These calculated values have been blurred a little, so none is exact

Task: estimate the approximate HSE06 result for interstitial Ni atoms carrying total charge 0 in BN (zinc-blende).
Answer: hopping barrier for long-range diffusion (in all three dimensions) 1.39 eV